Machine-learning estimates, not calculations

According to estimated r²SCAN+rVV10, the rhombohedral CaSnO₃(101̄4)/rhombohedral KLaO₂(101̄4) interface has a work of separation W_sep of 0.82 J/m^2.
According to estimated r²SCAN+rVV10, the cubic Fe(111)/cubic Ag(111) interface has a work of separation W_sep of 2.4 J/m^2.
At the estimated r²SCAN+rVV10 level, Pm-3m YPt3(100) on P-421m BaTe3(001) (remark: this method failed a lab check: work of separation) shows a work of separation W_sep of 2.27 J/m^2.
At the estimated r²SCAN+rVV10 level, P4/nmm ZrSiS(001) on P21/m TiS3(001) (remark: this method failed a lab check: work of separation) shows a work of separation W_sep of 0.32 J/m^2.